Surrogate-model predictions

When the Ca_Al-Hf_Al pair in alpha-Al2O3 (R-3c) is calculated with ML-predicted HSE06, the fixed-charge binding energy for Ca_Al(0) + Hf_Al(+1) → Ca_Al–Hf_Al(+1) is 0.4 eV.

When In substituting for Si beside F substituting for C in 4H-SiC (P63mc) is calculated with estimated HSE06, the binding energy of the neutral pair is 4.26 eV.

When a complex of a vacant nitrogen site and interstitial chromium in h-BN (P63/mmc) is calculated with ML-HSE06, the association energy for v_N(+1) + Cr_i(+1) → v_N–Cr_i(+2) is 0.74 eV.

When a nearest-neighbor pair of hafnium on the zirconium site and boron replacing a zirconium atom in monoclinic ZrO2 is calculated with ML-predicted HSE06 (remark: shallow levels aren't counted), the +2/+1 thermodynamic level below the CBM is 4.76 eV.

We ran estimated r2SCAN on interstitial P with charge +5 in bixbyite Y2O3 and found that its migration barrier is 2.88 eV.

We ran ML-HSE06 on Al on Si's site next to F on N's site in Si2N2O (Cmc21) (remark: shallow levels aren't counted) and found that its thermodynamic charge transition level (-1/-3) from the valence band is 6.08 eV.

We ran ML-estimated HSE06 on the interstitial Ga atom in charge state 0 in AlAs (zinc-blende) and found that its kinetic barrier to long-range diffusion is 1.3 eV.

We ran ML-estimated HSE06 on N on S's site next to interstitial Ni in sphalerite (ZnS) (remark: shallow levels aren't counted) and found that its 0/-1 ionization level above the VBM is 2.01 eV.

We ran estimated HSE06 on one Cu atom in an interstitial position next to La occupying one Ga site in β-Ga2O3 and found that its charge-conserving binding energy for La_Ga(0) + Cu_i(+1) → La_Ga–Cu_i(+1) is 0.2 eV.

When a N atom at an interstitial site beside Ta in place of one Al atom in wurtzite AlN is calculated with ML-estimated HSE06, the binding energy for Ta_Al(0) + N_i(-1) → Ta_Al–N_i(-1) is 2.69 eV.

When the 1NN complex of Ni on the Be sublattice with one Zr atom in place of a host Be atom in wurtzite BeO (P63mc) is calculated with estimated HSE06 (remark: shallow levels aren't counted), the transition level above valence band (0/-1) is 6.95 eV.

When interstitial vanadium diffusion in tetragonal SnO (q = +2) is calculated with ML-estimated r2SCAN meta-GGA, the migration barrier is 0.9 eV.